Tl4Cr3Cl10 [#139] was studied in ML-HSE06 hybrid DFT, where its predicted band gap equals 0.0 eV.

cubic Na2S(111) on hexagonal WSe2(0001), coincidence cell 2 was studied in ML-r2SCAN+rVV10 (remark: this method failed a lab check), where its work of separation equals 0.3 J/m².

Within ML-r2SCAN+rVV10, amorphous Ge34As19Te31Se16 (remark: a learned potential made the glass) is found to have a formation energy of 0.0 eV/atom.

WRh3(20-21) surface [#194] was studied in ML-r2SCAN meta-GGA, where its surface energy equals 2.8 J/m2.

Within ML-r2SCAN meta-GGA, Ni5CuZn3 [#107] is found to have a formation energy of -0.1 eV/atom.

K2Ba3Nb2Ru2O13 [#38] was studied in ML-HSE06 hybrid DFT, where its predicted band gap equals 0.5 eV.

Within ML-HSE06 hybrid DFT, CsMnPbO5 [#15] is found to have a predicted band gap of 1.9 eV.

amorphous Sb36Zr10Se54 was studied in ML-r2SCAN with HSE06's shift (remark: a learned potential made the glass; this method failed a lab check), where its predicted Tauc gap equals 1.2 eV.

BiBTeO6 [#149] (at T = 300 K) was studied in ML-r2SCAN meta-GGA, where its isotopically pure lattice thermal conductivity equals 5 W/(m K).

In0.1875Al0.125Ga0.6875As0.1875P0.8125/In0.75Al0.25P on Si0.21875Ge0.78125(001) was studied in ML-HSE06 + SOC (remark: this method failed a lab check), where its hole barrier from the first layer into the second equals 0.1 eV.

CaThTe2 [#123] was studied in ML-r2SCAN+rVV10, where its bulk modulus equals 61 GPa.

Ca12MgAg6Ir3Pt2 [P1] was studied in ML-r2SCAN meta-GGA, where its shear modulus equals 22 GPa.

Within ML-HSE06 hybrid DFT, Sr3Ga2S6 [#186] is found to have a predicted band gap of 2.5 eV.

CaMn2GeN4 [P3121] was studied in ML-r2SCAN meta-GGA, where its shear modulus equals 61 GPa.

Within ML-r2SCAN meta-GGA, a-Mg0.77La0.19Sc0.04O1.115 (remark: a learned potential made the glass) is found to have a formation energy of -2.9 eV/atom.

BaHgS2(010) surface [#14] (from the bulk band edges) was studied in ML-r2SCAN+rVV10, where its ionization energy equals 5.3 eV.